Output of a DFT surrogate for real and hypothetical materials

Calculations on the In0.125Al0.0625Ga0.8125As0.125Sb0.875/Al0.125Ga0.875Sb interface grown on In0.3125Ga0.6875Sb(001) with ML-HSE06 + SOC (remark: this method failed a lab check) yield a CBO (second layer relative to the first layer) of 0.2 eV.

Calculations on AlCuSrSi2S7 in P3_1 with ML-HSE yield a predicted electronic band gap of 3.1 eV.

With ML-r²SCAN, we obtain for Hf3MoMg2 in P-3m1 a resistivity ρ at 300 K of 58 μΩ-cm.

Calculations on K2TlCrCuO6 in P21/c with ML-r²SCAN (remark: without LO-TO splitting) yield a maximum zone-center phonon frequency (no LO-TO splitting) of 868 cm⁻¹.

With ML-r²SCAN, we obtain for the (201) Co3W2Ge surface in P4/mbm a surface formation energy of 2.5 J/m^2.

With ML-r2SCAN with HSE06 band edges, we obtain for the Ti2N–O-terminated diamond(110) interface (remark: this method failed a lab check) a barrier height ΦBn of 3.2 eV.

With ML-r2SCAN+rVV10, we obtain for CdKI3 in Pnma an enthalpy of formation of -1.1 eV per atom.

Calculations on the Ra–S antisite pair in Ra5S in Cmmm (charge: 0) with ML-r²SCAN yield an antisite pair formation energy (nearby sites) of 2.3 eV.

Calculations on RaCsSbO3 in P2_13 (temperature: 300) with ML-r²SCAN yield an average lattice thermal conductivity κL at 300 K without isotope scattering (Boltzmann transport equation, r2SCAN) of 0.6 W/(m·K).

With an ML model of a dielectric-dependent hybrid + SOC, we obtain for the β-Al0.75In0.25GaO3/β-Al1.25In0.25Ga0.5O3 interface grown on β-Al0.25In0.25Ga1.5O3(010) (remark: this method failed a lab check) a VBO (first layer relative to the second layer) of 0.2 eV.

Calculations on non-crystalline Y–Sr–O (29.1 at.% Y, 13.7 at.% Sr and 57.3 at.% O) with ML-r²SCAN (remark: a learned potential made the glass) yield a predicted Eg (with band tails) of 3.6 eV.

With ML-r²SCAN, we obtain for Pt4Y in Imma a resistivity ρ at 300 K of 26 μΩ-cm.